Rough figures, taken from calculations and perturbed at random.

The approximate r2SCAN+rVV10 functional places the W_sep for a Ta(110)/zinc blende-structured SiC(110) stack (remark: this method failed its lab check) at about 4.09 J m⁻².
This section concerns the TaSe2/ML GaS junction, whose unrelaxed separation energy per unit area in approximate r2SCAN+rVV10 is about 0.6 J m⁻².
Going by approximate r2SCAN (Ansatz, relaxing), the segregation energy per point defect for a Σ3 twist (110) grain boundary in Mo with S in hole 1 and its roomy atom taken out and its tight atom taken out should be about -2.0 eV.
Going by approximate r2SCAN, the binding energy for W_Hf^- + Y_Hf^- -> (W_Hf-Y_Hf)^2- (isolated defects minus complex) for W on Hf's site next to Y on Hf's site in monoclinic HfO2 (P21/c) should be -0.1 eV.
